Estimates, from a fitted model

For each compound: ML-estimated highest zone-centre phonon frequency [cm^-1]; ML-estimated formation energy [eV/atom]; ML-estimated atomic volume [Å³]
Ca$_2$NaClO$_6$ 980 -1.81 12.8
rubidium silver bismuth bromide Rb$_2$AgBiBr$_6$ 179 -1.22 35
copper tin selenide Cu$_{0.057}$Sn$_{0.943}$Se$_2$ 246 -0.40 26
Tl4V2S7 481 -0.62 26
sodium lanthanum titanium selenide Na$_2$La$_2$Ti$_3$Se$_{10}$ 308 -1.55 24
lithium barium gallium oxide Li$_2$Ba$_3$GaO$_8$ (space group Fd$\bar{3}$m, #227) 733 -2.22 13.9
magnesium antimonide MgSb 243 -0.37 27
Hf0.55Zr0.45SiO4 1030 -3.54 10.9
Ca$_3$BiAs$_7$O$_{22}$ 851 -1.91 12.2
Eu5Ge2As6 247 -1.05 27
CsAg$_3$(IrO$_3$)$_2$ 676 -0.73 15.6
TaSbO 501 -1.40 17.4
iron zinc oxide Fe$_{2.9502}$Zn$_{0.0298}$O$_4$ 633 -1.67 10.2
PrNbO$_4$ (praseodymium niobate) 808 -3.39 13.6
GeBi$_{10}$Pb$_3$O$_{20}$ 700 -1.29 16.5
zirconium selenide ZrSe$_5$ 299 -0.77 26
HgBC$_4$O$_4$ 2269 -0.80 14.5
Nb$_2$CoSiO$_8$ 1020 -2.68 11.6
Sr2NaClO6 904 -1.80 13.1
Cs2PdI0.2Br5.8 251 -1.18 34
aluminum silver telluride Al$_5$Ag$_3$Te$_3$ 333 -0.25 23
samarium lead oxide Sm$_2$Pb$_2$O$_7$ 648 -2.32 14.1
osmium platinum selenide OsPt$_2$Se$_4$ 249 -0.32 19.4
Sr$_2$Fe$_{0.55}$Ni$_{0.45}$MoS$_6$ (space group C2/m, #12) 454 -1.32 21
titanium indium oxide Ti$_{0.89}$In$_{0.11}$O 618 -2.71 11.2
NdBi$_3$(BO$_3$)$_4$ (space group R32, #155) 1265 -2.29 12.7
CI$_3$Ni 866 0.03 29
praseodymium dysprosium oxide PrDyO$_3$ 592 -3.81 14.9
InOCl 600 -1.70 19.0
NdMgSi 329 -0.63 23
strontium iridium selenide SrIrSe$_3$ 223 -0.96 23
NdSI (neodymium sulfide iodide) 275 -2.11 32